Properties predicted by machine learning for real and hypothetical materials (not calculations)

Formula & Functional & Remark & Work of separation [J m⁻²] \\
\hline
two-layer MnGeTe₃ & ML-r²SCAN+rVV10 & this method failed a lab check & 0.325 \\
bilayer TaNi2S2 & ML-r²SCAN+rVV10 & this method failed a lab check & 0.379 \\
two-layer Pt₃Se₂ & ML-r²SCAN+rVV10 & this method failed a lab check & 0.565 \\
two-layer OsSe₂ & ML-r²SCAN+rVV10 & this method failed a lab check & 0.443 \\
two-layer NaAuI₄ & ML-r²SCAN+rVV10 & this method failed a lab check & 0.240 \\
bilayer CdBr2 (group 166) & ML-r²SCAN+rVV10 & this method failed a lab check & 0.185 \\
bilayer Al2Si4O11 & ML-r²SCAN+rVV10 & this method failed a lab check & 0.239 \\
two-layer AgSe & ML-r²SCAN+rVV10 & this method failed a lab check & 0.383 \\
two-layer BaCl₂O₄ & ML-r²SCAN+rVV10 & this method failed a lab check & 0.316 \\
two-layer TiReTe & ML-r²SCAN+rVV10 & this method failed a lab check & 0.432 \\
bilayer WS2 & ML-r²SCAN+rVV10 & this method failed a lab check & 0.344 \\
bilayer BiSe2 & ML-r²SCAN+rVV10 & this method failed a lab check & 0.338 \\
two-layer CuC₂NH₂Br & ML-r²SCAN+rVV10 & this method failed a lab check & 0.269 \\
two-layer TiNbTe₄ & ML-r²SCAN+rVV10 & this method failed a lab check & 0.371 \\
two-layer Hg(OH)₂ & ML-r²SCAN+rVV10 & this method failed a lab check & 0.545 \\
two-layer Al₂Te₃ & ML-r²SCAN+rVV10 & this method failed a lab check & 0.221 \\
bilayer NaGa(SeH)4 & ML-r²SCAN+rVV10 & this method failed a lab check & 0.256 \\
two-layer TaSe(SeH)₂ & ML-r²SCAN+rVV10 & this method failed a lab check & 0.308 \\
two-layer Ta₃OBr₇ & ML-r²SCAN+rVV10 & this method failed a lab check & 0.242 \\
two-layer Ca₂Zn & ML-r²SCAN+rVV10 & this method failed a lab check & 0.352 \\
two-layer Ag₂WS₄ & ML-r²SCAN+rVV10 & this method failed a lab check & 0.232 \\
two-layer RhTeCl & ML-r²SCAN+rVV10 & this method failed a lab check & 0.291 \\
two-layer SnAlCl₄ & ML-r²SCAN+rVV10 & this method failed a lab check & 0.179 \\
bilayer Ti2CS2 & ML-r²SCAN+rVV10 & this method failed a lab check & 0.358 \\
two-layer VSiSe₃ & ML-r²SCAN+rVV10 & this method failed a lab check & 0.281 \\
H bilayer & ML-r²SCAN+rVV10 & this method failed a lab check & 0.318 \\
two-layer Nb₃PI₇ & ML-r²SCAN+rVV10 & this method failed a lab check & 0.259 \\
two-layer Hg₂Al₂Se₅ & ML-r²SCAN+rVV10 & this method failed a lab check & 0.292 \\
bilayer Bi & ML-r²SCAN+rVV10 & this method failed a lab check & 0.374 \\
two-layer ScBr₂ & ML-r²SCAN+rVV10 & this method failed a lab check & 0.199 \\
two-layer FeCl₂ & ML-r²SCAN+rVV10 & this method failed a lab check & 0.207 \\
two-layer GaSiS₃ & ML-r²SCAN+rVV10 & this method failed a lab check & 0.248 \\